The following values are all machine-learning estimates of the named functional's results, rather than calculations or measurements. Some random noise has been added.

The predicted neutral complex binding energy for a pair of adjacent defects in monolayer MoSe2 comprising substitutional H on the Se site and Pt on the Mo sublattice, using ML-predicted HSE06, is 2.1 eV.
ML-predicted HSE06 | a single Se vacancy next to the C_Se substitutional defect in ZnSe (F-43m) | binding energy (neutral pair relative to its separate neutral parts, positive if bound) | 2.9 eV
Within ML-predicted HSE06, the pair binding strength (energy by which the neutral pair lies below its separate neutral constituents) for monolayer MoSe2 with Ni substituting for Mo sitting right next to substitutional Ba on the Mo site comes to about 1.4 eV.
For reference, the ML-predicted HSE06 binding energy for a defect pair in 4H-SiC with one S atom in place of a host C atom next to the F-on-C substitution (remark: all defects neutral) is 1.58 eV.
Result for the V_Si defect as a nearest neighbour of Zr at a site normally held by Hf in HfSiO4 (remark: all defects neutral), ML-predicted HSE06 level, pairwise binding energy: -0.94 eV.
Question: For the nearest-neighbour configuration of the Cl interstitial and Si at a site normally held by O in bixbyite Sc2O3, what is the defect-pair binding energy (all species neutral, positive for attraction) in ML-predicted HSE06? Answer: 3.1 eV.
Turning to the P vacancy next to Cr at an interstitial site in InP (remark: all defects neutral), the ML-predicted HSE06 binding energy amounts to 1.98 eV.
Modelling a pair of adjacent defects in GeO2 (P3121) comprising one Sn atom in place of a host Ge atom and a single Nb interstitial with ML-predicted HSE06, one finds that the association energy (energy released on pairing, with all species neutral) is 2.1 eV.
